Estimates from a network trained on simulations for real and hypothetical materials (not simulated directly):

ML-r²SCAN+rVV10 predicts that Cu3Sn(100) (Pmmn) on a BN(0001) (P6_3/mmc) substrate (remark: this method failed a lab check) has a work of separation per unit area of 0.37 J/m2.
ML-r²SCAN+rVV10 predicts that SiS2(100) (Ibam) on a ZrS3(001) (P2_1/m) substrate (remark: this method failed a lab check) has a work of separation per unit area of 0.17 J/m2.
ML-r²SCAN+rVV10 predicts that P63/mmc WSe2(0001) on R-3 CaMgC2O6(10-14) (remark: this method failed a lab check) has a work of separation per unit area of 0.29 J/m2.
ML-r²SCAN+rVV10 gives KCl(100) (Fm-3m) on an IrP3(110) (Im-3) substrate (remark: this method failed a lab check) a work of separation per unit area of 0.42 J/m2.
ML-r²SCAN+rVV10 gives Ta3B2(110) (P4/mbm) on a C(100) (Fd-3m) substrate, fit 2 (remark: this method failed a lab check) a work of separation per unit area of 5.56 J/m2.
ML-r²SCAN+rVV10 predicts that BaTiO3(100) (P4mm) on a TlInSe2(100) (I4/mcm) substrate (remark: this method failed a lab check) has a work of separation per unit area of 0.47 J/m2.
ML-r²SCAN+rVV10 predicts that C2221 Y3TaO7(100) on R-3 BaSnF6(10-10) (remark: this method failed a lab check) has a work of separation per unit area of 1.27 J/m2.
ML-r²SCAN+rVV10 predicts that C2/m Ni3Sn4(100) on F-43m GaAs(110) (remark: this method failed a lab check) has a work of separation per unit area of 1.71 J/m2.
ML-r²SCAN+rVV10 predicts that WS2(0001) (P6_3/mmc) on a WC(10-10) (P-6m2) substrate (remark: this method failed a lab check) has a work of separation per unit area of 0.42 J/m2.
ML-r²SCAN+rVV10 predicts that SrIn2P2(0001) (P6_3/mmc) on a BeAl2O4(010) (Pnma) substrate (remark: this method failed a lab check) has a work of separation per unit area of 0.92 J/m2.
ML-r²SCAN+rVV10 predicts that Pm-3n V3Sb(111) on Fm-3m ScB12(110) (remark: this method failed a lab check) has a work of separation per unit area of 5.34 J/m2.
ML-r²SCAN+rVV10 gives BaO2H2(10-1) (P2_1/c) on a PbSe(100) (Fm-3m) substrate (remark: this method failed a lab check) a work of separation per unit area of 0.55 J/m2.
ML-r²SCAN+rVV10 gives F-43m CdS(100) on P-6m2 InSe(0001) (remark: this method failed a lab check) a work of separation per unit area of 0.32 J/m2.
ML-r²SCAN+rVV10 gives P41212 SiO2(101) on I4122 CdAs2(110) (remark: this method failed a lab check) a work of separation per unit area of 1.43 J/m2.
ML-r²SCAN+rVV10 predicts that Cu2SiS3(010) (Cc) on a Gd2O3(110) (Ia-3) substrate, fit 2 (remark: this method failed a lab check) has a work of separation per unit area of 1.78 J/m2.
ML-r²SCAN+rVV10 gives W(111) (Im-3m) on a BaAgSb(11-20) (P6_3/mmc) substrate, fit 3 (remark: this method failed a lab check) a work of separation per unit area of 2.31 J/m2.
ML-r²SCAN+rVV10 predicts that Ti2AlN(0001) (P6_3/mmc) on an InF3(0001) (R-3c) substrate (remark: this method failed a lab check) has a work of separation per unit area of 4.06 J/m2.
ML-r²SCAN+rVV10 gives Ti3AlC(100) (Pm-3m) on an InP(110) (F-43m) substrate (remark: this method failed a lab check) a work of separation per unit area of 2.02 J/m2.
ML-r²SCAN+rVV10 gives TaN(10-11) (P-62m) on a ZrO2(001) (P4_2/nmc) substrate (remark: this method failed a lab check) a work of separation per unit area of 2.20 J/m2.
ML-r²SCAN+rVV10 gives Ga2AsP(100) (P-4m2) [zincblende (110)] on a Li3TaO4(001) (C2/c) substrate (remark: this method failed a lab check) a work of separation per unit area of 0.66 J/m2.
ML-r²SCAN+rVV10 gives InTaO4(010) (P2/c) on a ZnS(110) (F-43m) substrate (remark: this method failed a lab check) a work of separation per unit area of 0.85 J/m2.
ML-r²SCAN+rVV10 gives Fm-3m KF(100) on P4/nmm BiOF(001) (remark: this method failed a lab check) a work of separation per unit area of 0.37 J/m2.
ML-r²SCAN+rVV10 predicts that ScNi2(100) (Fd-3m) on a NbN(100) (Fm-3m) substrate (remark: this method failed a lab check) has a work of separation per unit area of 2.78 J/m2.
ML-r²SCAN+rVV10 predicts that LuPO4(100) (I4_1/amd) on a ScNiBi(110) (F-43m) substrate (remark: this method failed a lab check) has a work of separation per unit area of 1.29 J/m2.
ML-r²SCAN+rVV10 gives YB2(11-20) (P6/mmm) on an InP(100) (F-43m) substrate (remark: this method failed a lab check) a work of separation per unit area of 2.38 J/m2.
ML-r²SCAN+rVV10 gives NiS(10-11) (R3m) on a BaGeF6(01-12) (R-3m) substrate (remark: this method failed a lab check) a work of separation per unit area of 0.33 J/m2.
ML-r²SCAN+rVV10 predicts that Imma BaAg2(011) on I41/a BaAu2O4(110) (remark: this method failed a lab check) has a work of separation per unit area of 2.78 J/m2.
ML-r²SCAN+rVV10 gives Fm-3m MgS(100) on R-3m CuAlO2(01-12) (remark: this method failed a lab check) a work of separation per unit area of 0.70 J/m2.
ML-r²SCAN+rVV10 gives AlTi4N3(0001) (P6_3/mmc) on a SiO2(110) (I-42d) substrate (remark: this method failed a lab check) a work of separation per unit area of 2.91 J/m2.
ML-r²SCAN+rVV10 predicts that P63/mmc Mg(0001) on Pm-3m LuMg(100) (remark: this method failed a lab check) has a work of separation per unit area of 1.71 J/m2.
ML-r²SCAN+rVV10 predicts that Na(100) (Im-3m) on a MgH2(110) (P4_2/mnm) substrate, fit 4 (remark: this method failed a lab check) has a work of separation per unit area of 0.40 J/m2.
ML-r²SCAN+rVV10 predicts that NbFeSb(110) (F-43m) on a Ba2Bi2O5(100) (P2_1/c) substrate (remark: this method failed a lab check) has a work of separation per unit area of 1.59 J/m2.